These calculated values have been blurred a little, so none is exact.

In the approximate HSE06 description of the Se_Si–Nᵢ complex in Si, the binding energy (isolated defects minus complex) for neutral defects is about 1.8 eV.
Our approximate HSE06 + spin-orbit coupling estimate of the ΦBn shift for B for Si in plane 5 (site 1, with 4 Si as neighbours) at a contact of amorphous Ti0.50Si0.50 on Si, sample 1 is about 1.00 eV.
The table lists the approximate HSE06 E(+2/+1) - E_VBM for the In_Ga–Nᵢ complex in GaN as 0.52 eV.
We report the approximate r²SCAN+rVV10 with HSE06 band edges valence band offset Ev(film) − Ev(substrate) for a film of InSb(110) on BiInO₃(100) as about 2.47 eV.
The approximate HSE06 data give the segregation energy from bulk GaAs for O substituting for As at the Al₀.₂₅Ga₀.₇₅As/GaAs(001) heterointerface (areal density 1.56 × 10¹⁴ cm⁻²) as about -0.47 eV.
Approximate HSE06 | migration of the Hf_Al–v_Al pair in AlN (doubly negative) | Em (3D) | 3.1 eV
